Neural-network predictions for real and hypothetical materials.

When a V_Ti[0] center in Sr3CaTi16O36 in No. 1 (Ti-rich regime) is calculated with ML-r2SCAN, the defect formation energy is 12.28 eV.
When CsPrTe2 in No. 166 is calculated with ML-r2SCAN+rVV10, the mean electron mass is 0.47 electron masses.